Neural-network predictions (not first-principles results)

Formula  Symmetry  Method  Remark  Result
Ag2Ni2Co3  C2/m  ML-r²SCAN  -  transverse sound velocity 2.37 km s⁻¹
Rh10Cu6Al3Mg  Cmmm  ML-r²SCAN  -  reflectance dip wavelength 571 nm
CuC6O6S2F4·6H2O  P-1  ML-r²SCAN+rVV10 shifted to the HSE06 gap  -  optical birefringence (λ → ∞) 0.123
non-crystalline silicon phosphorus boron oxide (P/(Si+P+B) = 0.37, B/(Si+P+B) = 0.23)  -  ML-r²SCAN+rVV10  a learned potential made the glass  ⟨CN_cation⟩ 3.87